Machine-learning estimates, not calculations

With ML-estimated HSE06, we obtain for the (Sc$_{\mathrm{Hf}}$–Te$_{\mathrm{O}}$) defect complex in monoclinic HfO$_2$ a pair binding energy (positive = bound) for Sc$_{\mathrm{Hf}}^{-1}$ + Te$_{\mathrm{O}}^{0}$ → (Sc$_{\mathrm{Hf}}$–Te$_{\mathrm{O}}$)$^{-1}$ of 0.49 eV.